ML estimates for possibly hypothetical materials (not simulated directly)

[ML-hybrid DFT (HSE06)] Sc4Ni3Ga16 (P4/mmm): estimated band gap = 0.0 eV
[ML-DFT (r2SCAN)] Ni3Si deposited on 4H-SiC (000-1): interface energy = 1.5 J/m²
[ML-r2SCAN+rVV10] ZrO2-WO3 glass (30 mol% WO3, balance ZrO2) (remark: a learned potential made the glass): formation energy = -3.1 eV/atom
[ML-hybrid DFT (HSE06)] orthorhombic Tl2O2(SnO3) (Cmcm, No. 63): estimated band gap = 1.2 eV
[ML-r2SCAN+U] monoclinic Mn3Nb3Bi3WO18 (P2_1, No. 4), (110)-oriented surface: ionization potential = 5.3 eV
[ML-HSE06 + SOC] AlAs1−xPx (x = 0.6875)–InxGa1−xP (x = 0.3125) heterointerface, coherently strained to (110)-oriented AlP0.875Sb0.125 (remark: this method failed a lab check): electron barrier from the first layer into the second = 0.4 eV
[ML-DFT (r2SCAN)] monoclinic K2Ru3O8 (C2/m, No. 12): formation energy = -1.3 eV/atom
[ML-r2SCAN+U] orthorhombic Ge2VO6 (Pmn2_1, No. 31): bulk modulus = 206 GPa